Crystal	Functional	Remark	Estimated E_g including tail states [eV]
glassy Si0.71Mg0.21Y0.08O0.93N0.546	ML-r²SCAN	a learned potential made the glass	3.5